Machine-learning estimates, not calculations

crystal  method  remark  separation work [J/m^2]
TiTc(111)/trigonal GeO2(10-10)  ML-predicted r2SCAN+rVV10  this method failed a lab check: work of separation  3.95
Pnma BaCeO3(010) on R3m GeTe(11-20)  ML-predicted r2SCAN+rVV10  -  0.76
HgIn(01-12)/tetragonal GeO2(110)  ML-predicted r2SCAN+rVV10  this method failed a lab check: work of separation  0.86
AgI(110)/Ag2SiS3(001)  ML-predicted r2SCAN+rVV10  -  0.22
PrOI(001)/Ca3BN3(110)  ML-predicted r2SCAN+rVV10  -  0.29
I41/amd Sn(110) on I4/mmm Ba2ZrO4(001)  ML-predicted r2SCAN+rVV10  this method failed a lab check: work of separation  0.65
Mg(0001)/IrGe4(10-10)  ML-predicted r2SCAN+rVV10  -  1.76
PrB6(111)/BaAg5(0001)  ML-predicted r2SCAN+rVV10  -  1.62